Estimates for ideal, clean interfaces

ML-r²SCAN+rVV10 run on Cmcm ZrSi2(001) on Cmcm ZrSi(010) finished: work of separation W_sep = 2.55 J m⁻²
ML-r²SCAN+rVV10 run on hexagonal ZrTe(11-20)/cubic NbRh3(100) interface finished: work of separation W_sep = 3.1 J m⁻²
ML-r²SCAN+rVV10 run on P63/mmc InSe(0001) on I41/a SrZnF4(101) finished: work of separation W_sep = 0.3 J m⁻²
ML-r²SCAN+rVV10 run on hexagonal Sr(0001)/hexagonal NiSb(10-11) interface finished: work of separation W_sep = 2.02 J m⁻²
ML-r²SCAN+rVV10 run on Fd-3m ZrMo2(110) on Fm-3m ZrN(100) finished: work of separation W_sep = 2.91 J m⁻²
ML-r²SCAN+rVV10 run on I4/mmm WSi2(101) on P63/mmc V2GaC(0001) finished: work of separation W_sep = 4.58 J m⁻²
ML-r²SCAN+rVV10 run on cubic ZrRh3(100)/tetragonal NbRu(111) interface finished: work of separation W_sep = 4.98 J m⁻²
ML-r²SCAN+rVV10 run on Rh(001) in contact with La-terminated La2SiO5(010) (X1 oxyorthosilicate structure) (remark: this method failed a lab check: a work of adhesion's change between two substrates) finished: work of separation W_sep = 1.29 J m⁻²
ML-r²SCAN+rVV10 run on cubic ScAs(100)/monoclinic CuAl(001) interface finished: work of separation W_sep = 1.74 J m⁻²
ML-r²SCAN+rVV10 run on orthorhombic IrSi(101)/tetragonal Ti4O5(100) interface finished: work of separation W_sep = 2.98 J m⁻²
ML-r²SCAN+rVV10 run on hexagonal C(0001)/tetragonal Mn2Au(001) interface finished: work of separation W_sep = 0.63 J m⁻²
ML-r²SCAN+rVV10 run on tetragonal BaCu2O2(100)/monoclinic YTaO4(001) interface finished: work of separation W_sep = 1.14 J m⁻²